Estimates for ideal, clean interfaces

- I41md NbP(001) on Pm-3m LaZn(110): estimated r²SCAN+rVV10 work of separation per unit area 3.13 J m⁻²